Crystal, Functional, Remark, W_sep [J m⁻²]
BL MnSnH4, ML-r2SCAN+rVV10, this method failed a lab check, 0.379
bilayer PbAs2S4, ML-r2SCAN+rVV10, this method failed a lab check, 0.296
BL MgCu3Cl2(OH)6, ML-r2SCAN+rVV10, this method failed a lab check, 0.740
bilayer PdS, ML-r2SCAN+rVV10, this method failed a lab check, 0.496
BL Sc2TeSe2, ML-r2SCAN+rVV10, this method failed a lab check, 0.285
BL CrAg2S4, ML-r2SCAN+rVV10, this method failed a lab check, 0.306
BL AlPS3, ML-r2SCAN+rVV10, this method failed a lab check, 0.246
BL NbOBr, ML-r2SCAN+rVV10, this method failed a lab check, 0.256
bilayer PtAlP2Se6, ML-r2SCAN+rVV10, this method failed a lab check, 0.271
BL Zr2PTe2, ML-r2SCAN+rVV10, this method failed a lab check, 0.361
BL LaSe2Cl, ML-r2SCAN+rVV10, this method failed a lab check, 0.311
BL CdScCl4, ML-r2SCAN+rVV10, this method failed a lab check, 0.193
bilayer Ta3IrSe8, ML-r2SCAN+rVV10, this method failed a lab check, 0.342
BL CuC3NH4Te, ML-r2SCAN+rVV10, this method failed a lab check, 0.257
bilayer LaTe2S, ML-r2SCAN+rVV10, this method failed a lab check, 0.381
BL InOBr, ML-r2SCAN+rVV10, this method failed a lab check, 0.214
BL VSe2Br2, ML-r2SCAN+rVV10, this method failed a lab check, 0.229
bilayer NbFeTe4, ML-r2SCAN+rVV10, this method failed a lab check, 0.365
BL Ca2N, ML-r2SCAN+rVV10, this method failed a lab check, 0.504
bilayer ZrNI, ML-r2SCAN+rVV10, this method failed a lab check, 0.261
BL VCl3, ML-r2SCAN+rVV10, this method failed a lab check, 0.199
BL LiPO2, ML-r2SCAN+rVV10, this method failed a lab check, 0.264
BL MoNCl3, ML-r2SCAN+rVV10, this method failed a lab check, 0.161
BL MnGeSe3, ML-r2SCAN+rVV10, this method failed a lab check, 0.295
bilayer Zr5Sb2S4, ML-r2SCAN+rVV10, this method failed a lab check, 0.398
BL SnNTeH3O3, ML-r2SCAN+rVV10, this method failed a lab check, 0.437
BL MoCu2S4, ML-r2SCAN+rVV10, this method failed a lab check, 0.282
bilayer Ca2CuO2I2, ML-r2SCAN+rVV10, this method failed a lab check, 0.254
bilayer Ga2SnTe2, ML-r2SCAN+rVV10, this method failed a lab check, 0.264
BL CrCu2S4, ML-r2SCAN+rVV10, this method failed a lab check, 0.321
BL SbAsO4, ML-r2SCAN+rVV10, this method failed a lab check, 0.436
bilayer PdSe, ML-r2SCAN+rVV10, this method failed a lab check, 0.573